Approximate values from a learned model for real and hypothetical materials (not simulated directly).

Task: estimate the ML-r2SCAN result for the (001) facet of Ag6Au5In (Immm).
Answer: surface formation energy 0.89 J m⁻²

Q: What does ML-r2SCAN+rVV10 give for the (10-11) facet of MnGa3AgSe2S3 (P63/mmc)?
A: The surface formation energy is 0.67 J m⁻².

Task: estimate the ML-r2SCAN result for the (10-14) facet of NdCr(AuO3)2 (R-3).
Answer: surface formation energy 1.05 J m⁻²

Q: What does ML-r2SCAN give for the (010) facet of Tc3Fe (Pmmn)?
A: The surface formation energy is 2.72 J m⁻².

Task: estimate the ML-r2SCAN result for the (10-10) facet of ScMn6Al3Ir2 (P63/mmc).
Answer: surface formation energy 1.74 J m⁻²

Q: What does ML-r2SCAN give for the (11-26) surface of Ca2Na3NbO6 (R-3c)?
A: The surface formation energy is 0.97 J m⁻².

Task: estimate the ML-r2SCAN result for the (21-1) surface of Gd2YScO6 (P21/c).
Answer: surface formation energy 1.24 J m⁻²

Q: What does ML-r2SCAN give for the (10-14) surface of Er2YSe (R-3m)?
A: The surface formation energy is 0.83 J m⁻².